Compound; Method; Barrier height ΦBn [eV]
Na(110) on InTaO₄(−111) (wolframite type); ML-r2SCAN+rVV10 with HSE06 band edges; 1.23
Sn(100) on KTaO₃(110) (cubic perovskite type); ML-r2SCAN+rVV10 with HSE06 band edges; -0.53
TiN(001) on Sc₂O₃(110) (bixbyite type); ML-r2SCAN+rVV10 with HSE06 band edges; 1.50
Rh(111) on Al₂O₃(11−20) (corundum structure); ML-r2SCAN+rVV10 with HSE06 band edges; 3.72